GaInS3 [P2_1/m] / ML-r2SCAN+rVV10 shifted to the HSE06 gap / refractive index at 589 nm 2.55
AgWVO6 [P-31c] / ML-r2SCAN shifted to the HSE06 gap / refractive index at 589 nm 3.58
VMg2SrF8 [Cmmm] / ML-r2SCAN+U shifted to the HSE06 gap / refractive index at 589 nm 1.43
Ba2BiP [Fm-3m] / ML-r2SCAN+rVV10 shifted to the HSE06 gap / refractive index at 589 nm 3.54
olivine-type ErNaGeO4 / ML-r2SCAN shifted to the HSE06 gap / refractive index at 589 nm 1.75
KBr [Fm-3m] / ML-r2SCAN+rVV10 shifted to the HSE06 gap / refractive index at 589 nm 1.63
NiW2O7 [P-1] / ML-r2SCAN+U shifted to the HSE06 gap / refractive index at 589 nm 2.34
YBiB2O6 [R-3] / ML-r2SCAN shifted to the HSE06 gap / refractive index at 589 nm 1.97
Gd7LaCl8F16 [C2/m] / ML-r2SCAN+rVV10 shifted to the HSE06 gap / refractive index at 589 nm 1.73
NiMn3Cu2(PO4)6 [P1] / ML-r2SCAN+U shifted to the HSE06 gap / refractive index at 589 nm 2.07
C6H16CoI10O8 [P2_1] / ML-r2SCAN+rVV10 shifted to the HSE06 gap / refractive index at 589 nm 2.01
AgH3P2O6 [Cmmm] / ML-r2SCAN shifted to the HSE06 gap / refractive index at 589 nm 1.63
Cu2LiPSe4 [I-42m] / ML-r2SCAN+rVV10 shifted to the HSE06 gap / refractive index at 589 nm 3.38
SmNa3Sb2 [Ia-3] / ML-r2SCAN+rVV10 shifted to the HSE06 gap / refractive index at 589 nm 3.84
Sr4Se3S [Cmcm] / ML-r2SCAN+rVV10 shifted to the HSE06 gap / refractive index at 589 nm 2.23
SrGa2As2O [Pmn21] / ML-r2SCAN shifted to the HSE06 gap / refractive index at 589 nm 3.20